These calculated values have been blurred a little, so none is exact.

Within the approximate hybrid DFT (HSE06) approximation, the pair binding energy ((Li_{Mg}–V_{O})[0] formed from Li_{Mg}[−1] + V_{O}[+1], energy released on pairing) for the vacancy–lithium complex (V_{O}–Li_{Mg}) in rocksalt MgO takes the value 0.64 eV.
System: Al on Zr's site next to La on Zr's site in monoclinic ZrO2 (P21/c) (remark: the host may rearrange around Al_Zr–La_Zr(0)); functional: approximate hybrid DFT (HSE06); pair binding energy (neutral defects, energy released on pairing): 2.42 eV.
Q: What is the approximate DFT (r2SCAN) interstitial energy in the silicon interior with respect to the main interface site for N in place of Si at the interface of GaP on Si(001) (1.69×10¹⁴ per cm²) (remark: another sort of site lies lower)? A: 0.31 eV.
Property: (+1/+2) double donor level above the valence band; system: Ca on Hf's site next to Ti on Hf's site in monoclinic HfO2 (P21/c) (remark: the host may rearrange around Ca_Hf–Ti_Hf(+2); the host may rearrange around Ca_Hf–Ti_Hf(+1)); approximate PBE0 value: 0.34 eV.
Using approximate HSE06 + spin-orbit coupling, we find that the hole barrier from In₀.₁₈₇₅Ga₀.₈₁₂₅P into Al₀.₁₂₅Ga₀.₈₇₅As₀.₄₃₇₅P₀.₅₆₂₅ for In0.1875Ga0.8125P/Al0.125Ga0.875As0.4375P0.5625 on In0.1875Ga0.8125P(001) is about -0.28 eV.
Note on a cubic ZrMo₂(110)/orthorhombic Ca₂Si(011) stack (remark: this method failed a lab check: a barrier's change between two metals on one substrate): n-type barrier height with approximate r2SCAN+rVV10 with HSE06 band edges is about 0.06 eV.
What does approximate hybrid DFT (HSE06) give for the relative solute energy in bulk Si₀.₅Ge₀.₅ (solute in bulk Si taken as zero) of Se in place of Ge or Si at the interface of Si0.5Ge0.5 on Si(001) (1.69×10¹⁴ per cm²) (remark: the alloy is an ordered stand-in)? about -0.05 eV.
In the case of crystalline Pd on amorphous HfO2 with 2 O/nm² between them (remark: a learned potential made the glass), the unrelaxed work of separation from approximate DFT (r2SCAN) is about 2.17 J/m².
If you need the hole barrier from LaVO₄ into CaF₂ for P21/c LaVO4(010) on Fm-3m CaF2(111), approximate r2SCAN+rVV10 with HSE06 band edges gives about 1.04 eV.
